All values below are estimates from a machine-learned model of what the named method would give, not calculations or measurements. Some random noise has been added.

The ML-estimated HSE06 result for the pair binding energy of the Zn_Ge substitutional defect and an extra Ru atom between lattice sites on neighbouring sites in germanium (remark: all defects neutral) is 1.4 eV.
Modelling the defect in Si made by adding the Ta_i defect to a vacant site bordered by two Zn in substitutional positions (remark: all defects neutral) with ML-estimated HSE06, one finds that the incremental interstitial binding energy is 2.1 eV.
For the trap binding energy (last interstitial only, all species neutral, positive if trapped) of an interstitial Zr atom attached to a monovacancy with one Ga substituted in its first shell in silicon, ML-estimated HSE06 yields about 3.04 eV.
Within the ML-estimated r2SCAN approximation, the interface segregation energy (referenced to the dopant inside the semiconductor, negative if the best interface site attracts it) for Al occupying one Si site at the buried interface of V5Si3-covered SiGe(001) (remark: an idealized interface) takes the value -0.53 eV.
Going by ML-estimated HSE06, the neutral complex binding energy for a single B atom replacing Hf paired with substitutional F on the O site at nearest-neighbour distance in HfSiO4 (I41/amd) should be 6.4 eV.
Density functional theory with ML-estimated HSE06 puts the defect binding energy (pair and separate parts all uncharged, positive means bound) for a complex of the Sr-on-Al substitution and substitutional C on the O site at nearest-neighbour separation in θ-Al2O3 at about 0.94 eV.
Property: segregation energy; system: a single B atom replacing Si at the interface between PdSn4 and Si(110) (remark: an idealized interface); ML-estimated r2SCAN value: -0.7 eV.
Density functional theory with ML-estimated r2SCAN puts the segregation energy (energy change on moving the dopant from inside the semiconductor to its most stable interface site) for substitutional C on the Si site sitting between the VH2 film and the Si(001) surface (remark: an idealized interface) at -0.7 eV.
The ML-estimated HSE06 attachment energy (one extra neutral interstitial joining a neutral cluster, positive if bound) for a single S interstitial trapped by a vacancy with one Sn on neighbouring lattice sites in Si is 4.7 eV.
ML-estimated HSE06 predicts the pair dissociation energy (energy needed to split the neutral pair into isolated neutral defects) for β-Ga2O3 containing Bi substituting for O and Te substituting for O as nearest neighbours to be about -0.63 eV.
This section concerns substitutional Cl on the F site immediately neighbouring Ag on the Ca sublattice in fluorite CaF2, whose binding energy (neutral pair relative to its separate neutral parts, positive if bound) in ML-estimated HSE06 is about 1.6 eV.
As for In2O3 (Ia-3) with Zn on the In sublattice sitting right next to Pd at an interstitial site, the neutral-pair binding energy (positive when the pair is more stable than its separate neutral parts) with ML-estimated HSE06 comes out at 2.7 eV.
